ML-r2SCAN+rVV10 with HSE06 band edges gives a Hf vacancy in BaSrHfS4 (P2_1/m, monoclinic) (at the defect's most favorable μ limit) (remark: further charges may be stable) a formation energy for EF in the middle of the band gap of 1.80 eV. ML-r2SCAN+rVV10 with HSE06 band edges predicts that an Er vacancy in ErHS (P-6m2, hexagonal) (at the defect's most favorable μ limit) (remark: further charges may be stable) has a formation energy for EF in the middle of the band gap of 3.83 eV. ML-r2SCAN+rVV10 with HSE06 band edges gives F on Te's site in CuGa2AsTe2 (I-4m2) (in the growth that favours it most) (remark: further charges may be stable) a formation energy for EF in the middle of the band gap of 2.11 eV. ML-r2SCAN+rVV10 with HSE06 band edges gives Sc on Be's site in MgBe2AlP3 (P63) (in the growth that favours it most) (remark: further charges may be stable) a formation energy for EF in the middle of the band gap of 1.53 eV.